Properties predicted by machine learning for possibly hypothetical materials (not simulated directly)

Task: estimate the ML-HSE06 with spin–orbit coupling result for InxGa1−xAs (x = 0.6875)/HgxZn1−xS (x = 0.5) on a (001) GaAs substrate (remark: this method failed a lab check).
Answer: hole barrier from the first layer into the second 1.20 eV

Q: What does ML-DFT-r2SCAN give for C1 Cs1 F1 Mg1 O3 (space group P-62m, hexagonal) (remark: without LO-TO splitting)?
A: The highest zone-center phonon frequency is 1484 cm-1.

Q: What does ML-r²SCAN+rVV10 with HSE06 band edges give for a film of ZnSe(110) on IrP3(110)?
A: The valence offset (film less substrate) is -1.74 eV.

Task: estimate the ML-r²SCAN with HSE06 band edges result for a V_{Cu} center in Cu1 O9 Y4 Zn1 (space group R3m, rhombohedral) (remark: further charges may be stable).
Answer: transition level above valence band (+1/0) 0.74 eV

Task: estimate the ML-DFT-r2SCAN result for As4 Ni6 Sc1 (space group P2, monoclinic).
Answer: shear modulus 47.4 GPa

Task: estimate the ML-PBE0 result for F6 Fr1 Lu1 Zn1 (space group Imma, orthorhombic) (remark: without LO-TO splitting).
Answer: highest zone-center phonon frequency 549 cm-1

Task: estimate the ML model of the study of a defect (r²SCAN+rVV10, against HSE06's band edges) result for a Sb_{Sn} center in As1 Mg1 P1 Sn1 (space group I212121, orthorhombic) (remark: further charges may be stable).
Answer: defect's formation energy in mid-gap, under the growth that favours it 1.01 eV

Task: estimate the ML-r²SCAN+rVV10 result for amorphous Se35Ge7S58 (remark: a learned potential made the glass).
Answer: formation energy 0.02 eV/atom

Q: What does ML-r²SCAN+rVV10 on a learned potential's paths give for vacancy-mediated Ga self-diffusion in Ga1 In1 S2 Sc2 Se4 (space group C2/c, monoclinic) (ion charge: 3, path: the easiest)?
A: The migration barrier is 1.18 eV.

Task: estimate the ML model of a dielectric-dependent hybrid with spin–orbit coupling result for β-Al0.5In0.25Ga1.25O3/β-AlIn0.25Ga0.75O3 on β-AlIn0.25Ga0.75O3(−201) (remark: this method failed a lab check).
Answer: electron barrier from the first layer into the second 0.36 eV

Q: What does ML-DFT-r2SCAN give for the Ge(001)–IrSn interface?
A: The interface energy is 0.58 J/m².

Task: estimate the ML-DFT-r2SCAN result for amorphous La21Si9.2Al8O61.8 (remark: a learned potential made the glass).
Answer: formation energy -3.44 eV/atom

Q: What does ML-r²SCAN+rVV10 with HSE06 band edges give for the Ag(111)/Tl2PtCl6(110) contact (remark: this method failed a lab check)?
A: The electron barrier is 0.29 eV.

Q: What does ML-DFT-r2SCAN give for amorphous cobalt-silicon-boron (43 at.% Co, 11 at.% Si and 46 at.% B) (remark: a learned potential made the glass)?
A: The density is 6.66 g/cm³.

Task: estimate the ML-r²SCAN+U result for Cr2Co3Ag3F18 (space group P-31c).
Answer: formation energy -2.21 eV/atom

Q: What does ML-r²SCAN+rVV10 give for amorphous La75Mg22B3 oxide (remark: a learned potential made the glass)?
A: The density is 5.76 g/cm³.